A fitted model's guesses for materials that may not exist (not first-principles results)

We ran ML-DFT-r2SCAN on Pt4Ir5W (P4/mmm, #123) and found that its electronic density of states N(EF) with SO coupling is 0.97 per eV per atom. When BiCsOSe (Cc, #9) is calculated with ML-r2SCAN+rVV10, the estimated SOC-corrected minimum direct gap is 1.85 eV. We ran ML-DFT-r2SCAN on Ni2ScBeSb2 (I-42d, #122) and found that its average phonon frequency is 207 cm-1. When Zn4AgRh3Sr2 (P-4m2, #115) is calculated with ML-DFT-r2SCAN, the transverse elastic wave velocity vt is 1.92 km/s. When CuZnZrSi2 (I-4m2, #119) is calculated with ML-DFT-r2SCAN, the reflectance at 550 nm is 51.2 %. When ordered Ba0.5Ca0.5La3 (C2/m, #12) is calculated with ML-DFT-r2SCAN, the incompressibility K is 17 GPa. When NiRu (R-3m, #166) is calculated with ML-DFT-r2SCAN, the ρ is 10.9 g/cm³. We ran ML-r2SCAN+U on WSnCrV2O10 (P-1, #2) and found that its electron effective mass along [001] is 2.57 m0. We ran ML-r2SCAN+rVV10 on LiLaSi5As8 (Pnma) and found that its incompressibility K is 54 GPa. We ran ML-r2SCAN+rVV10 shifted to the HSE06 gap on AlNGaBr3 (P21/c, #14) and found that its ideal solar conversion efficiency of a 0.5 micron thick PV cell without phonon-assisted absorption is 0.0 %. When DyTi14Sb (P4/mmm) is calculated with ML-DFT-r2SCAN, the unscreened plasma energy (minimum over polarisation directions) is 1.97 eV. When Be2Te2As3P (C2, #5) is calculated with ML-DFT-r2SCAN, the estimated hydrostatic deformation potential of the gap (dE_g/dlnV) is 2.09 eV.